Surrogate-model predictions for real and hypothetical materials (not calculations):

When Zr₃NiP₂ (space group Pnma) is calculated with ML-r2SCAN, the bare plasma frequency ω_pl is 2.3 eV. When CoNi2Zn4 (space group I4/mmm) is calculated with ML-r2SCAN, the bare plasma frequency ω_pl is 4.0 eV. We ran ML-r2SCAN on Sc₃Ga₂Si₃ (space group Cmcm) and found that its bare plasma frequency ω_pl is 3.1 eV. When Y₂NiMg₅ (space group Cmcm) is calculated with ML-r2SCAN, the bare plasma frequency ω_pl is 3.4 eV. We ran ML-r2SCAN on Mn₂Ni (space group Fmm2) and found that its bare plasma frequency ω_pl is 2.8 eV. When Ti₄Fe₃Ni (space group Pmmm) is calculated with ML-r2SCAN, the bare plasma frequency ω_pl is 4.6 eV. When RuIrSn₈ (space group C222) is calculated with ML-r2SCAN, the bare plasma frequency ω_pl is 3.0 eV. When Nb3SbTe3 (space group P63/m) is calculated with ML-r2SCAN, the bare plasma frequency ω_pl is 1.4 eV. We ran ML-r2SCAN on Ba3Sr6U2Pd9 (space group Immm) and found that its bare plasma frequency ω_pl is 1.9 eV. When Sr₁₀Ga₂SnGe₃P₄Pt (space group P4/mmm) is calculated with ML-r2SCAN, the bare plasma frequency ω_pl is 2.2 eV. We ran ML-r2SCAN on Mg2Sb3GaSi4 (space group P-4m2) and found that its bare plasma frequency ω_pl is 3.2 eV. We ran ML-r2SCAN on Y₃Ag₂In₄ (space group C2/m) and found that its bare plasma frequency ω_pl is 3.4 eV. We ran ML-r2SCAN on Sr₂Au₆As₃ (space group R3̄c) and found that its bare plasma frequency ω_pl is 2.5 eV. We ran ML-r2SCAN on LaVBPd₅Ru₂Au₃ (space group C2) and found that its bare plasma frequency ω_pl is 2.6 eV. When Nb₂ZnIn₆Pd₁₁ (space group I4/mmm) is calculated with ML-r2SCAN, the bare plasma frequency ω_pl is 3.7 eV. When Ba₂ZnSb (space group Amm2) is calculated with ML-r2SCAN+rVV10, from the Fermi surface, the mean plasma energy ħω_p is 1.8 eV. When SnMo₃PO₁₃ (space group P6₃mc) is calculated with ML-r2SCAN+rVV10, from the Fermi surface, the mean plasma energy ħω_p is 1.4 eV. We ran ML-r2SCAN+rVV10 on Y₂TaLu (space group Cmcm) and found that its bare plasma frequency ω_pl is 2.3 eV. We ran ML-r2SCAN on Pa₃Si (space group P6₃/mmc) and found that its bare plasma frequency ω_pl is 4.1 eV. We ran ML-r2SCAN on Sr₃Ni₃Ga₄ (space group R3m) and found that its bare plasma frequency ω_pl is 2.9 eV. When Sr₃Fe₂ (space group R3̄) is calculated with ML-r2SCAN, the bare plasma frequency ω_pl is 1.5 eV. When Mg₄Co₂AuSi (space group P6̄m2) is calculated with ML-r2SCAN, the bare plasma frequency ω_pl is 3.6 eV. We ran ML-r2SCAN on Hf₁₆Zn₄C₅N₁₅ (space group I4/m) and found that its plasma energy ħω_p (r2SCAN) is 4.1 eV. We ran ML-r2SCAN on MgPt₂Rh₂Ga₂ (space group P2₁/m) and found that its bare plasma frequency ω_pl is 4.6 eV. We ran ML-r2SCAN on La₅Pd₆ (space group Cmmm) and found that its bare plasma frequency ω_pl is 3.3 eV. We ran ML-r2SCAN on LaAs₅Ge₂ (space group Immm) and found that its bare plasma frequency ω_pl is 4.4 eV. We ran ML-r2SCAN on Y₂Ir₃Cu (space group R3̄m) and found that its bare plasma frequency ω_pl is 3.5 eV. We ran ML-r2SCAN on Sr₂Pt₃InSi₄ (space group P4̄m2) and found that its bare plasma frequency ω_pl is 4.9 eV. We ran ML-r2SCAN on Li7Cu3PtO9 (space group Amm2) and found that its bare plasma frequency ω_pl is 1.3 eV. When Mg₂Ge₈Pd₃RuPt₆ (space group Pm3̄m) is calculated with ML-r2SCAN, the bare plasma frequency ω_pl is 4.1 eV. We ran ML-r2SCAN on Y₆Ni₂Sn (space group Immm) and found that its bare plasma frequency ω_pl is 1.5 eV. We ran ML-r2SCAN on PdCu₂Bi (space group P1) and found that its bare plasma frequency ω_pl is 4.1 eV.